Surrogate-model predictions

We ran estimated hybrid DFT (HSE06) on the vacancy–C complex (Va_In–C_In) in bixbyite In2O3 (Ia-3) and found that its binding energy (positive if they attract) (C_In(+1) + v_In(+2) → C_In–v_In(+3)) is 1.07 eV.
When the O–N complex (O_C–N_C) in C (Fd-3m) is calculated with estimated hybrid DFT (HSE06), the binding energy (positive if they attract) (N_C(0) + O_C(0) → N_C–O_C(0)) is 3.74 eV.
When Mn on W's site next to P on S's site in 2H-WS2 (P63/mmc) is calculated with surrogate hybrid DFT (HSE06), the binding energy (positive if they attract) (Mn_W(+1) + P_S(-1) → Mn_W–P_S(0)) is 0.67 eV.
We ran ML-hybrid DFT (HSE06) on the O–N complex (O_i–N_O) in monoclinic Ga2O3 and found that its binding energy (positive if they attract) (N_O(0) + O_i(0) → N_O–O_i(0)) is 0.65 eV.
We ran ML-predicted hybrid DFT (HSE06) on the H–Zr complex (H_i–Zr_Hf) in monoclinic HfO2 and found that its binding energy (positive if they attract) (Zr_Hf(0) + H_i(+1) → Zr_Hf–H_i(+1)) is 0.01 eV.
We ran ML-hybrid DFT (HSE06) on the Re–La complex (Re_Mg–La_Mg) in magnesium oxide MgO and found that its binding energy (positive if they attract) (La_Mg(+1) + Re_Mg(+1) → La_Mg–Re_Mg(+2)) is -0.25 eV.
When the Zn–Al complex (Zn_Zr–Al_Hf) in hafnium zirconium oxide HfZrO4 (Pc) (ordered alloy) is calculated with surrogate hybrid DFT (HSE06), the binding energy (positive if they attract) (Al_Hf(-1) + Zn_Zr(-2) → Al_Hf–Zn_Zr(-3)) is 0.01 eV.
We ran ML-hybrid DFT (HSE06) on the P–Ca complex (P_In–Ca_Ga) in indium gallium zinc oxide InGaZnO4 (P2/m) (ordered alloy) and found that its binding energy (positive if they attract) (Ca_Ga(-1) + P_In(+2) → Ca_Ga–P_In(+1)) is 0.98 eV.
When the Fe–W complex (Fe_i–W_Sn) in rutile SnO2 (P42/mnm) is calculated with ML-estimated hybrid DFT (HSE06), the binding energy (positive if they attract) (between neutral defects) is 0.45 eV.
We ran surrogate hybrid DFT (HSE06) on Sr on Y's site next to Zn on Y's site in cubic Y2O3 (Ia-3) and found that its binding energy (positive if they attract) (Sr_Y(-1) + Zn_Y(-3) → Sr_Y–Zn_Y(-4)) is -0.6 eV.
When the N–Au complex (N_C–Au_C) in 3C-SiC is calculated with ML-predicted hybrid DFT (HSE06), the binding energy (positive if they attract) (between neutral defects) is 1.79 eV.
We ran estimated hybrid DFT (HSE06) on the O–Ca complex (O_i–Ca_Zr) in baddeleyite (ZrO2) and found that its binding energy (positive if they attract) (Ca_Zr(0) + O_i(+1) → Ca_Zr–O_i(+1)) is 1.29 eV.
We ran estimated hybrid DFT (HSE06) on the Co–As complex (Co_i–As_Si) in Si and found that its binding energy (positive if they attract) (Fermi level at the conduction band's bottom) is 0.22 eV.
When the Sr–Li complex (Sr_Ga–Li_Ga) in gallium nitride GaN is calculated with ML-hybrid DFT (HSE06), the binding energy (positive if they attract) (Li_Ga(-1) + Sr_Ga(-1) → Li_Ga–Sr_Ga(-2)) is 0.3 eV.
When the B–Ag complex (B_Al–Ag_Al) in θ-Al2O3 (C2/m) is calculated with ML-hybrid DFT (HSE06), the binding energy (positive if they attract) (Fermi level at mid-gap) is 0.4 eV.
When the C–Li complex (C_i–Li_Mo) in 2H-MoS2 is calculated with ML-predicted hybrid DFT (HSE06), the binding energy (positive if they attract) (between neutral defects) is 3.73 eV.
When the Ni–B complex (Ni_i–B_La) in rhombohedral perovskite LaAlO3 is calculated with ML-predicted hybrid DFT (HSE06), the binding energy (positive if they attract) (B_La(0) + Ni_i(0) → B_La–Ni_i(0)) is 2.02 eV.
We ran ML-hybrid DFT (HSE06) on the F–Ga complex (F_i–Ga_P) in gallium phosphide GaP and found that its binding energy (positive if they attract) (between neutral defects) is 1.23 eV.
When the Na–C complex (Na_i–C_i) in gallium arsenide GaAs is calculated with ML-predicted hybrid DFT (HSE06), the binding energy (positive if they attract) (C_i(-1) + Na_i(+1) → C_i–Na_i(0)) is 0.74 eV.
We ran ML-hybrid DFT (HSE06) on As on Zn's site next to Y on Zn's site in wurtzite ZnO (P63mc) and found that its binding energy (positive if they attract) (between neutral defects) is -0.07 eV.
When the Ni–C complex (Ni_i–C_N) in aluminum nitride AlN is calculated with ML-hybrid DFT (HSE06), the binding energy (positive if they attract) (C_N(-1) + Ni_i(0) → C_N–Ni_i(-1)) is 0.48 eV.
We ran ML-predicted hybrid DFT (HSE06) on an indium–arsenic divacancy (Va_In–Va_As) in CuAu-type InGaAs2 (ordered alloy) and found that its binding energy (positive if they attract) (between neutral defects) is 2.04 eV.
When Al on Zn's site next to Mg on Zn's site in zinc-blende ZnS (F-43m) is calculated with ML-hybrid DFT (HSE06), the binding energy (positive if they attract) (Fermi level at mid-gap) is 0.06 eV.
When the Sn–Fe complex (Sn_Si–Fe_Si) in β-Si3N4 is calculated with ML-hybrid DFT (HSE06), the binding energy (positive if they attract) (Fermi level at mid-gap) is 0.02 eV.
When the Co–vacancy complex (Co_i–Va_In) in indium phosphide InP is calculated with surrogate hybrid DFT (HSE06), the binding energy (positive if they attract) (v_In(-2) + Co_i(+1) → v_In–Co_i(-1)) is 2.05 eV.
We ran ML-predicted hybrid DFT (HSE06) on the H–Sr complex (H_i–Sr_Si) in alpha-quartz SiO2 and found that its binding energy (positive if they attract) (Sr_Si(+1) + H_i(+1) → Sr_Si–H_i(+2)) is 1.16 eV.
We ran ML-predicted hybrid DFT (HSE06) on the H–O complex (H_i–O_Ge) in Ge and found that its binding energy (positive if they attract) (Fermi level at the conduction band's bottom) is 1.76 eV.
We ran ML-estimated hybrid DFT (HSE06) on the Cu–Cl complex (Cu_Ge–Cl_O) in hexagonal GeO2 and found that its binding energy (positive if they attract) (Cl_O(+1) + Cu_Ge(0) → Cl_O–Cu_Ge(+1)) is 1.59 eV.
We ran ML-estimated hybrid DFT (HSE06) on I on Sb's site next to a vacancy of Ga in zinc-blende GaSb (F-43m) and found that its binding energy (positive if they attract) (I_Sb(+2) + v_Ga(-3) → I_Sb–v_Ga(-1)) is 1.94 eV.
When the Pt–P complex (Pt_Ge–P_Ge) in zinc-blende SiGe (F-43m) (ordered alloy) is calculated with surrogate hybrid DFT (HSE06), the binding energy (positive if they attract) (Fermi level at the conduction band's bottom) is 0.65 eV.
When the Na–Li complex (Na_W–Li_W) in 2H-WSe2 is calculated with ML-predicted hybrid DFT (HSE06), the binding energy (positive if they attract) (Li_W(0) + Na_W(0) → Li_W–Na_W(0)) is 2.35 eV.
When the Cl–Sb complex (Cl_i–Sb_Be) in wurtzite BeO (P63mc) is calculated with ML-hybrid DFT (HSE06), the binding energy (positive if they attract) (Sb_Be(-3) + Cl_i(-2) → Sb_Be–Cl_i(-5)) is 0.51 eV.